Estimates, from a fitted model

For each compound: ML-estimated enthalpy of formation from the elements [eV/atom]; ML-estimated thermal conductivity [W/(m K)]; ML-estimated compression modulus [GPa]
CaLu is -0.02 36.6 29.8
La3Mg2V5O19 is -2.97 2.54 90
NiIr2 is 0.02 72 296
ZnF5 is -1.26 2.29 23.0
Ge3Sb4 is 0.03 7.0 42.0
BaSe2H2O8 is -1.41 1.44 33.2
MnInSi is -0.14 8.2 77
TbFO is -4.21 5.00 140